## Al12 Ni1 Sc4 (Im-3m)
ML-r2SCAN meta-GGA results
C44: 73.2 GPa

## Mn1 O7 Sn2 Sr2 Y1 (Ima2)
ML-r2SCAN+U results
C44: 41.5 GPa